{"formula": "Hf1 O9 Sn3 Ti2", "sg": "Cm, no. 8", "case": "Sb_Sn, at the chemical potential limit most favorable to the defect", "xc": "ML-r2SCAN with HSE06 band edges", "remark": "further charges may be stable", "energy of defect formation with the Fermi level at the gap centre [eV]": 0.31}
{"formula": "InPt/a-HfO2 stack", "xc": "ML-r²SCAN", "remark": "a learned potential made the glass; this method failed a lab check", "effective workfunction Φ_eff [eV]": 4.19}
{"formula": "B4 Hf3", "sg": "Immm, no. 71", "case": "V_B^×, B-rich chemical potentials", "xc": "ML-r²SCAN", "E_form [eV]": 2.95}
{"formula": "TlTaO3", "sg": "Pm-3m", "xc": "ML-r2SCANh", "optical dielectric constant": 6.58}